Estimated by a model fitted to DFT

estimated HSE06 gives Be on Si's site next to interstitial F in diamond cubic Si [Fd-3m] a neutral-state association energy of 2.79 eV.
ML-predicted HSE06 gives nitrogen in place of one oxygen atom beside barium in place of one zirconium atom in monoclinic ZrO2 a binding energy (Fermi level at the host's own trapped hole's level) of 1 eV.
ML-predicted HSE06 predicts that the Ge-on-Zn substitution immediately neighbouring Mn at a site normally held by Zn in zincite (ZnO) has a pair binding energy (Ge_Zn(+1) + Mn_Zn(0) → Ge_Zn–Mn_Zn(+1)) of 0.31 eV.
ML-HSE06 predicts that the Cd_Al-Li_i complex in α-Al2O3 [R-3c] has a binding energy (positive if they attract) (Fermi level at mid-gap) of 0.64 eV.
estimated HSE06 predicts that substitutional Ba on the Hf sublattice next to a Cr atom at an interstitial site in HfZrO4 [Pc] (an ordered alloy) has a binding energy of the -4 complex of -0.16 eV.
ML-HSE06 predicts that Si on O's site next to interstitial Co in ferroelectric orthorhombic HfO2 has a reaction energy gain for Si_O(+6) + Co_i(+1) → Si_O–Co_i(+7) of -0.61 eV.
ML-predicted HSE06 predicts that the C_i-Li_i pair in germanium has a neutral complex dissociation energy of 1.03 eV.
ML-predicted HSE06 gives a nearest-neighbor pair of tin replacing a carbon atom and an Au_Si substitution in 3C-SiC [F-43m] a charge-conserving binding energy for Au_Si(0) + Sn_C(0) → Au_Si–Sn_C(0) of 1.98 eV.
ML-estimated HSE06 predicts that a complex of potassium in place of one gallium atom and the gallium vacancy in wurtzite GaN [P63mc] has a pair binding energy for a Fermi level at the valence band's top of 2.89 eV.
ML-estimated HSE06 gives a single Hf atom replacing Be adjacent to Ge substituting for Be in wurtzite BeO [P63mc] a binding energy of the pair in charge state +2 of 0.5 eV.
ML-estimated HSE06 predicts that the I-on-O substitution directly beside a single Cl atom replacing O in rutile GeO2 has a E_B (neutral) of -0.02 eV.
estimated HSE06 predicts that the first-neighbour pair formed by Li substituting for W and the Mg_W substitutional defect in bulk 2H-WSe2 has a reaction energy gain for Li_W(0) + Mg_W(-1) → Li_W–Mg_W(-1) of 1.67 eV.